Surrogate-model predictions

We ran ML-predicted r²SCAN+rVV10 on CuPd(110) on HfO2(100) (polar orthorhombic hafnia structure) (remark: this method failed a lab check: a work of adhesion's change between two substrates) and found that its interface separation energy is 1.3 J/m^2.
We ran ML-predicted r²SCAN+rVV10 on cubic ZnSe<sub>2</sub>(100)/cubic Na<sub>3</sub>OCl(100) and found that its work of separation per unit area is 1.1 J/m^2.
We ran ML-predicted r²SCAN+rVV10 on tetragonal Ba<sub>2</sub>Nb<sub>5</sub>O<sub>9</sub>(001)/monoclinic MoO<sub>2</sub>(010) and found that its work of separation per unit area is 2.1 J/m^2.
When cubic V<sub>3</sub>Si(100)/cubic LaNi<sub>2</sub>(100) is calculated with ML-predicted r²SCAN+rVV10, the work of separation per unit area is 3.5 J/m^2.
When tetragonal Ti<sub>5</sub>Si<sub>4</sub>(101)/tetragonal TaO<sub>2</sub>(110) is calculated with ML-predicted r²SCAN+rVV10, the work of separation per unit area is 2.4 J/m^2.
We ran ML-predicted r²SCAN+rVV10 on Rh(111) on top of Al-terminated Ti<sub>3</sub>AlC<sub>2</sub>(0001) (remark: this method has passed no lab check, and failed one on pairs that react) and found that its interface separation energy is 4.9 J/m^2.
We ran ML-predicted r²SCAN+rVV10 on F-43m CdTe(110) on R3m BaTiO3(11-20) and found that its work of separation per unit area is 0.5 J/m^2.
We ran ML-predicted r²SCAN+rVV10 on rhombohedral MgTiO<sub>3</sub>(01-12)/4H SiC(11-20) and found that its work of separation per unit area is 3.1 J/m^2.
When hexagonal ThIr<sub>5</sub>(0001)/tetragonal CoSn<sub>2</sub>(110) is calculated with ML-predicted r²SCAN+rVV10, the work of separation per unit area is 4.2 J/m^2.
When Pbam Y4C5(010) on Pm-3m TbZn(110) is calculated with ML-predicted r²SCAN+rVV10, the work of separation per unit area is 2.4 J/m^2.
When HfO<sub>2</sub>(001) [Pbca]/tetragonal CuBS<sub>2</sub>(101) is calculated with ML-predicted r²SCAN+rVV10, the work of separation per unit area is 1.3 J/m^2.
We ran ML-predicted r²SCAN+rVV10 on hexagonal LaCu<sub>2</sub>(0001)/orthorhombic TaIrTe<sub>4</sub>(001) and found that its work of separation per unit area is 1.3 J/m^2.
We ran ML-predicted r²SCAN+rVV10 on Ir(111) on Nb-ended Nb2AlC(0001) (211 MAX structure) (remark: this method has passed no lab check, and failed one on pairs that react) and found that its interface separation energy is 6.2 J/m^2.
We ran ML-predicted r²SCAN+rVV10 on cubic InTe(100)/cubic TiRe(100) and found that its work of separation per unit area is 2.8 J/m^2.
We ran ML-predicted r²SCAN+rVV10 on I-42d CuGaSe2(110) on Fm-3m K2Te(110) and found that its work of separation per unit area is 0.6 J/m^2.
When Ti(0001) on top of Si-terminated Mo<sub>3</sub>Si(110) is calculated with ML-predicted r²SCAN+rVV10 (remark: this method has passed no lab check, and failed one on pairs that react), the interface separation energy is 4.7 J/m^2.
We ran ML-predicted r²SCAN+rVV10 on hexagonal YCo<sub>5</sub>(0001)/cubic InTe(110) and found that its work of separation per unit area is 2.2 J/m^2.
We ran ML-predicted r²SCAN+rVV10 on hexagonal TaSi<sub>2</sub>(0001)/SiO<sub>2</sub>(101) [P4<sub>1</sub>2<sub>1</sub>2] (remark: this method failed a lab check: work of separation) and found that its work of separation per unit area is 2.5 J/m^2.
When orthorhombic CrB(111)/tetragonal AgGaS<sub>2</sub>(101) is calculated with ML-predicted r²SCAN+rVV10 (remark: this method failed a lab check: work of separation), the work of separation per unit area is 1.4 J/m^2.
We ran ML-predicted r²SCAN+rVV10 on tetragonal BaO<sub>2</sub>(001)/cubic MgIn<sub>2</sub>S<sub>4</sub>(100) and found that its work of separation per unit area is 0.4 J/m^2.
We ran ML-predicted r²SCAN+rVV10 on AgMg(110) on top of Ga-terminated Ti<sub>2</sub>GaC(0001) (remark: this method has passed no lab check, and failed one on pairs that react) and found that its interface separation energy is 2.2 J/m^2.
We ran ML-predicted r²SCAN+rVV10 on tetragonal NbP(001)/tetragonal Mo<sub>5</sub>Si<sub>3</sub>(110) and found that its work of separation per unit area is 4.8 J/m^2.
When tetragonal Ta<sub>2</sub>Si(101)/hexagonal WB<sub>2</sub>(0001) is calculated with ML-predicted r²SCAN+rVV10, the work of separation per unit area is 5 J/m^2.
We ran ML-predicted r²SCAN+rVV10 on hexagonal SrPd<sub>5</sub>(10-10)/rhombohedral B<sub>13</sub>C<sub>2</sub>(01-15) and found that its work of separation per unit area is 3.7 J/m^2.
We ran ML-predicted r²SCAN+rVV10 on hexagonal Ti<sub>5</sub>Si<sub>3</sub>(0001)/cubic Cr<sub>3</sub>Si(111) and found that its work of separation per unit area is 4.4 J/m^2.
When P4/mmm MnAl(001) on I4mm Pb2ZrTiO6(110) [perovskite (100)] is calculated with ML-predicted r²SCAN+rVV10 (remark: this method failed a lab check: work of separation), the work of separation per unit area is 2 J/m^2.
We ran ML-predicted r²SCAN+rVV10 on Im-3m Nb(111) on P63/mmc Pt2Si3(0001) and found that its work of separation per unit area is 4.4 J/m^2.
When cubic VTc(111)/tetragonal CrO<sub>2</sub>(101) is calculated with ML-predicted r²SCAN+rVV10, the work of separation per unit area is 3.5 J/m^2.
When P21/m ZrSe3(001) on R-3m KLaO2(10-14) is calculated with ML-predicted r²SCAN+rVV10, the work of separation per unit area is 0.5 J/m^2.
We ran ML-predicted r²SCAN+rVV10 on hexagonal LiPd(10-10)/rhombohedral PtCoO<sub>2</sub>(0001) and found that its work of separation per unit area is 4.5 J/m^2.
We ran ML-predicted r²SCAN+rVV10 on Fm-3m HoS(100) on C2/c Ta2O5(110) (remark: this method failed a lab check: work of separation) and found that its work of separation per unit area is 1.5 J/m^2.
When P6/mmm HfB2(10-11) on F-43m TiPtSn(110) is calculated with ML-predicted r²SCAN+rVV10 (remark: this method failed a lab check: work of separation), the work of separation per unit area is 3.2 J/m^2.